Rough figures, taken from calculations and perturbed at random.

For the beryllium–vacancy pair in diamond (carbon), the (−1/−2) CTL above the VBM at the approximate HSE06 level of theory is about 2.88 eV.
The entry for a substitutional lutetium impurity at the hafnium site neighboring a substitutional magnesium impurity at the hafnium site in m-hafnium(IV) oxide (remark: the host may rearrange around Lu_Hf–Mg_Hf(+1); the host may rearrange around Lu_Hf–Mg_Hf(0)) records the approximate HSE06 (+1/0) CTL above the VBM as 0.11 eV.
The predicted (−3/−4) CTL above the VBM for a substitutional nitrogen impurity at the oxygen site neighboring an yttrium monovacancy in cubic yttrium sesquioxide (Ia-3, cubic) (remark: N_O–v_Y(-4) may not be converged), using approximate HSE06, is 4.0 eV.
The (+6/+3) CTL above the VBM obtained with approximate HSE06 for a substitutional carbon impurity at the oxygen site neighboring an oxygen monovacancy in ordered Hf0.5Zr0.5O2 (Pc, monoclinic, an ordered alloy) (remark: the host may rearrange around C_O–v_O(+6); C_O–v_O(+6) may not be converged) is about 2.4 eV.
The table lists the approximate HSE06 (+2/+1) CTL above the VBM for a substitutional carbon impurity at the nitrogen site neighboring a substitutional carbon impurity at the silicon site in beta-trisilicon tetranitride as about -0.43 eV.
Our approximate r2SCAN estimate of the (+2/+1) CTL above the VBM for a hydrogen interstitial neighboring an oxygen self-interstitial in alpha-aluminum(III) oxide (R-3c, rhombohedral) is -0.03 eV.
The (−3/−4) CTL above the VBM for a substitutional magnesium impurity at the hafnium site neighboring a substitutional titanium impurity at the hafnium site in ferroelectric orthorhombic hafnium(IV) oxide (remark: Mg_Hf–Ti_Hf(-4) may not be converged), according to approximate HSE06, is 6.05 eV.
Note on C on Al's site next to Ga on Al's site in α-Al2O3 (R-3c) (remark: C_Al–Ga_Al(-4) has rearranged away from the named sites; the host may rearrange around C_Al–Ga_Al(-4); C_Al–Ga_Al(-4) may not be converged; C_Al–Ga_Al(-5) can rearrange into a lower defect; C_Al–Ga_Al(-5) has rearranged away from the named sites; the host may rearrange around C_Al–Ga_Al(-5); some electrons of C_Al–Ga_Al(-5) may be the host's own; C_Al–Ga_Al(-5) may not be converged): (−4/−5) CTL above the VBM with approximate r2SCAN is about 7.2 eV.
Entry for Cl on O's site next to interstitial H in α-Al2O3 (R-3c) (remark: a lower state of Cl_O–H_i(+3) may be missing): approximate HSE06 (+3/+2) CTL above the VBM = 0.6 eV.
The table lists the approximate PBE0 (+1/−2) CTL above the VBM for a substitutional indium impurity at the hafnium site neighboring a substitutional nitrogen impurity at the oxygen site in monoclinic hafnium(IV) oxide as about 2.79 eV.
Turning to a substitutional yttrium impurity at the titanium site neighboring a substitutional yttrium impurity at the titanium site in anatase (titanium(IV) oxide) (remark: the host may rearrange around Y_Ti–Y_Ti(+2); the host may rearrange around Y_Ti–Y_Ti(+1)), the approximate HSE06 (+2/+1) CTL above the VBM amounts to about 0.8 eV.
Note that the approximate r2SCAN (−1/−3) CTL above the VBM for C on O's site next to interstitial Li in monoclinic HfO2 (P21/c) (remark: at or just beyond a band edge in HSE06) is about 5.3 eV.
The (−2/−3) CTL above the VBM obtained with approximate PBE0 for N on O's site next to Ti on Hf's site in HfO2 (Pca21) is about 6.15 eV.
Evaluating the (+1/0) CTL above the VBM for a substitutional strontium impurity at the lanthanum site neighboring an aluminum monovacancy in rhombohedral lanthanum aluminium oxide (R-3c, rhombohedral) (remark: the host may rearrange around Sr_La–v_Al(+1); a lower state of Sr_La–v_Al(+1) may be missing; the host may rearrange around Sr_La–v_Al(0)) with approximate r2SCAN gives about -0.49 eV.
For a substitutional aluminum dopant neighboring a substitutional gold dopant in diamond cubic elemental silicon, approximate r2SCAN gives the (+1/0) CTL above the VBM as about -0.26 eV.
The approximate HSE06 value of the (+1/0) CTL above the VBM for a substitutional bismuth dopant neighboring a substitutional platinum dopant in c-elemental silicon is 0.57 eV.
For a substitutional zinc impurity at the indium site neighboring an indium monovacancy in cubic indium monophosphide (F-43m, cubic) (remark: Zn_In–v_In(0) can rearrange into a lower defect; the host may rearrange around Zn_In–v_In(0); Zn_In–v_In can rearrange into a lower defect), we find the approximate HSE06 (0/−3) CTL above the VBM to be about 1.6 eV.
Note that the approximate HSE06 (+2/0) CTL above the VBM for a substitutional phosphorus impurity at the silicon site neighboring a hydrogen interstitial in zirconium(IV) silicate (I4_1/amd, tetragonal) is 4.51 eV.
